{"formula": "Y4HfMg5", "sg": "P4/mmm, #123", "xc": "ML-r2SCAN", "plasma frequency along the direction where it is highest [eV]": 2.8}
{"formula": "Ba4Mg7Ge6", "sg": "C2/m, #12", "xc": "ML-r2SCAN", "plasma frequency along the direction where it is highest [eV]": 1.5}
{"formula": "BaCaSi4", "sg": "Immm", "xc": "ML-r2SCAN", "plasma frequency along the direction where it is highest [eV]": 5.3}
{"formula": "Ba13Ca2", "sg": "P-1, #2", "xc": "ML-r2SCAN", "plasma frequency along the direction where it is highest [eV]": 1.4}
{"formula": "Zr5Sb4", "sg": "P63/mcm, #193", "xc": "ML-r2SCAN", "plasma frequency along the direction where it is highest [eV]": 3.6}
{"formula": "In4Ga4Y", "sg": "I4/mmm, #139", "xc": "ML-r2SCAN", "plasma frequency along the direction where it is highest [eV]": 6.8}
{"formula": "BaAu6Al4", "sg": "P1", "xc": "ML-r2SCAN", "plasma frequency along the direction where it is highest [eV]": 4.1}
{"formula": "NbNiTeSe", "sg": "Pmna, #53", "xc": "ML-r2SCAN+rVV10", "plasma frequency along the direction where it is highest [eV]": 2.6}
{"formula": "CaY3Mg2", "sg": "P4/mmm, #123", "xc": "ML-r2SCAN", "plasma frequency along the direction where it is highest [eV]": 2.4}
{"formula": "Hf10Ti2Al5Rh3", "sg": "P1, #1", "xc": "ML-r2SCAN", "plasma frequency along the direction where it is highest [eV]": 2.3}
{"formula": "HfNi2Pt", "sg": "Cmcm, #63", "xc": "ML-r2SCAN", "plasma frequency along the direction where it is highest [eV]": 2.6}
{"formula": "Y3RhPd2", "sg": "P-3m1, #164", "xc": "ML-r2SCAN", "plasma frequency along the direction where it is highest [eV]": 5.5}